README: all listed values are machine-learned estimates of what the stated method would give and should not be cited as calculations or measurements. Some random noise has been added.

The entry for an interface holding 2.2 atoms of Cr per square nanometre between Cu(111) and NaTaO3(010) (orthorhombic perovskite structure) (remark: not checked against measurements) records the estimated r2SCAN film-substrate work of separation (including relaxation, with the impurity remaining on the surface where it is more stable) as 1.0 J/m².
Checked the estimated r2SCAN relaxed film-substrate work of separation for the RuAl(110)/LaAlO3(10-14) (rhombohedral perovskite structure) stack with Al at a dose of 2.5e14 cm^-2 between the layers (remark: not checked against measurements) and got 1.4 J/m2.
Question: For Cd(0001) on B-ended CuAl2-type Ta2B(001) with 1/3 ML of Cr where the two meet (remark: this method has passed no lab check, and failed one on pairs that react), what is the relaxed separation energy per unit area in estimated r2SCAN+rVV10? Answer: 2.3 J/m².
The work of separation (relaxed separated slabs minus the joined interface, per unit area, with the impurity on its preferred side) obtained with estimated r2SCAN+rVV10 for the RuAl(110)/α-MoB-type MoB(112) interface with a sheet density of 5.2e14 O atoms per cm² (remark: this method has passed no lab check, and failed one on pairs that react) is 2.84 J/m2.
Here the film-substrate work of separation (including relaxation, with the impurity remaining on the surface where it is more stable) for HfSiO4(100) (zircon structure) covered first with an amount of O equivalent to 0.43 ML and then with Cu(111) (remark: not checked against measurements) is given by estimated r2SCAN as 1.2 J/m².
In the estimated r2SCAN+rVV10 description of an interface holding 3.7 atoms/nm² of F between Li(110) and wurtzite-type AlN(11-20) (remark: this method failed its lab check), the separation energy per unit area (after relaxation, impurity kept on the side that minimizes the energy) is 1.86 J/m2.
For the interface between Ag(001) and anti-anatase-type Mo2N(001) containing 9.7e14 atoms/cm² of Si (remark: not checked against measurements), estimated r2SCAN gives the relaxed separation energy per unit area as 1.2 J/m2.
In the case of the Mo(110)/Nb2O5(111) (B-type pentoxide structure) stack with 0.57 ML of N between the layers (remark: this method failed a lab check: a work of adhesion's change between two substrates), the relaxed film-substrate work of separation from estimated r2SCAN+rVV10 is 1.49 J/m².
The predicted work of separation for Si-ended CoSi(111) (FeSi structure) covered first with 5.3 atoms/nm² of N and then with NiAl(110) (remark: not checked against measurements), using estimated r2SCAN, is 2.23 J/m2.
The value we adopt for the estimated r2SCAN work of separation (relaxed, with the impurity staying on whichever surface gives the lower energy) of the Ir(111)/B-ended aluminium diboride-type TiB2(0001) interface after the addition of 3/4 ML of F (remark: not checked against measurements) is 0.3 J/m2.
Using estimated r2SCAN, we find that the relaxed work of separation for the interface between Au(111) and Ti-ended aluminium diboride-type TiB2(0001) containing 1.3e15 S atoms per square centimetre (remark: not checked against measurements) is 0.7 J/m².
Question: For an overlayer of Sn(100) on lithium niobate-type LiNbO3(11-20) with 9.0 atoms/nm² of B at the buried interface (remark: not checked against measurements), what is the separation energy per unit area (after relaxation, impurity kept on the side that minimizes the energy) in estimated r2SCAN? Answer: 0.8 J/m2.
Method: estimated r2SCAN; property: relaxed interfacial work of separation; structure: TiN(001) in contact with Ti-ended TiB2(0001) (aluminium diboride structure) across an interface containing 11.6 atoms/nm² of S (remark: not checked against measurements); value: about 0.9 J/m².
The estimated r2SCAN+rVV10 data give the relaxed work of separation (impurity left on the energetically preferred surface) for the Ga(010)/FeSi-type CoSi(001) interface after the addition of F at 6.3 atoms per nm² (remark: this method has passed no lab check, and failed one on pairs that react) as about 1.8 J/m2.
The estimated r2SCAN+rVV10 prediction for the work of separation after relaxation of V(110) deposited over 1.1e15 atoms/cm² of Ti on LiTaO3(10-10) (lithium niobate structure) (remark: this method failed a lab check: a work of adhesion's change between two substrates) is about 2.6 J/m2.
Checked the estimated r2SCAN+rVV10 impurity-modified work of separation for an overlayer of In(101) on rock salt-type HfN(001) with 1.1e15 atoms/cm² of Cl at the buried interface (remark: this method has passed no lab check, and failed one on pairs that react) and got about 1.0 J/m².
